Estimates, from a fitted model

For each compound: ML-estimated highest phonon frequency [cm⁻¹]; ML-estimated thermal conductivity [W/(m K)]; ML-estimated bulk modulus [GPa]
Ba2NbNdS6: 420 0.77 64
GaEuTe₃: 200 0.87 30.7
Gd2Mn2O7: 680 4.23 203
MoMnCa₂O₆: 760 2.28 137
CdLiCO₃F: 1600 2.11 71
Bi₂Co₃In₇Sr₉S₂₇: 370 0.79 50
Sn₂NaP₂: 330 6.2 41.6
Rb2ZnSe2: 220 1.03 22.4
SnCu₂CdO₄: 690 4.81 127
KTaSn₃O₉: 880 3.49 114
EuPrO₃: 540 3.49 134
K2Sr3P4S12F4: 700 0.93 25.8
LiSbCS: 1200 3.68 28.4
Pb₀.₄Ge₀.₄Al₀.₀₁₆In₀.₁₈₄Te: 190 0.483 31.7
Y₃Si₂B₉O₂₂: 1400 4.70 164
MoMgMn₂O₆: 750 2.82 127
Fe₂TeS: 370 3.35 44.9
CoGaC₂: 1200 15.5 156
CoAl₄Ca₆SiN₁₀: 930 3.58 125
Bi₆Sr₄O₁₃: 620 1.30 45.7
CdNa₄P₂: 340 2.09 26.1
ZnO₀.₉₄As₀.₀₆: 570 12.3 135
ErSb₂Au: 160 17.5 78
PtFeLa₂O₆: 640 3.17 168
Co₃F₂Sn₂: 380 4.32 115
Pb₆Ni₉Te₁₂Cl₁₀O₃₄ [P1̄]: 710 1.27 41.3
P₃Ir₉Br₄O₁₇: 980 5.7 103
TbOF: 490 5.00 140
ZrClO: 610 4.40 40.7
Ta₂SbPd: 210 10.7 171
Ba₃HgO₄: 440 1.29 71
Be₀.₈₅Co₀.₁₅Al₁.₉₉₁₇Cr₀.₀₀₆₇Fe₀.₀₀₁₆O₄: 930 12.6 225